Values estimated by a neural network for possibly hypothetical materials (not first-principles results).

Mo3 Os2 S1 (No. 213) by ML-r2SCAN meta-GGA => E_form -0.06 eV per atom
amorphous Ge92Ti8 oxide by ML-r²SCAN+rVV10 (remark: a learned potential made the glass) => Young's modulus E 43.7 GPa